Formula  Symmetry  Functional  Average sound velocity [km s⁻¹]
PbPaUS6  P-31c  ML-r2SCAN+rVV10  2.0
Cd3Ga6WSe8  R-3m  ML-r²SCAN  2.1
monoclinic yttrium rhodium palladium antimonide (Y<sub>3</sub>Rh<sub>2</sub>PdSb<sub>3</sub>)  Cm  ML-r²SCAN  2.8
hexagonal intermetallic Ca<sub>2</sub>ZnGa<sub>3</sub>  P-6m2  ML-r²SCAN  3.2
orthorhombic magnesium platinum phosphide (MgPt<sub>8</sub>P<sub>2</sub>)  Immm  ML-r²SCAN  2.2
rhombohedral hafnium niobium carbide (Hf<sub>3</sub>Nb<sub>2</sub>C<sub>5</sub>)  R-3m  ML-r²SCAN  4.8
monoclinic strontium calcium hafnium oxide (SrCa<sub>3</sub>Hf<sub>4</sub>O<sub>12</sub>)  Pm  ML-r²SCAN  4.1
cubic intermetallic La<sub>3</sub>Pt<sub>3</sub>Rh<sub>2</sub>W  Im-3m  ML-r²SCAN  1.9